- BeInNiGe₂Au₆ (No. 164): ML-r2SCAN unscreened plasma frequency 5.76 eV
- Zr₆PdZn (No. 200): ML-r2SCAN unscreened plasma frequency 3.40 eV
- BaIrAg₂Ga₄ (No. 115): ML-r2SCAN unscreened plasma frequency 4.70 eV
- Ba6Si3Ag4Pd5Pt4 (Amm2): ML-r2SCAN unscreened plasma frequency 2.65 eV
- B₂Mo₁₂PC₂N (No. 8): ML-r2SCAN unscreened plasma frequency 3.65 eV
- Y20Nb2In6As7 (P-62m): ML-r2SCAN unscreened plasma frequency 1.36 eV
- Y₄Ge₂Sn₅ (No. 10): ML-r2SCAN unscreened plasma frequency 3.97 eV
- Y₂Co₃Si₉C₃ (No. 164): ML-r2SCAN unscreened plasma frequency 2.75 eV
- Mn₆Fe₂₅Ni₃Ir₁₈ (No. 10): ML-r2SCAN unscreened plasma frequency 2.89 eV
- TmLi₃B₂ (No. 191): ML-r2SCAN unscreened plasma frequency 4.51 eV
- Y₃ScGa₈ (No. 160): ML-r2SCAN unscreened plasma frequency 3.87 eV
- Co₂SnAl (No. 59): ML-r2SCAN unscreened plasma frequency 3.79 eV
- Zn₇Ga₄Al (No. 164): ML-r2SCAN+rVV10, from the Fermi surface mean plasma energy ħω_p 9.56 eV
- Ba₄Pd₂Cu (No. 8): ML-r2SCAN unscreened plasma frequency 1.97 eV
- Ba₂PtGa₃ (No. 69): ML-r2SCAN unscreened plasma frequency 3.27 eV
- Al₄PdAu (No. 123): ML-r2SCAN unscreened plasma frequency 7.00 eV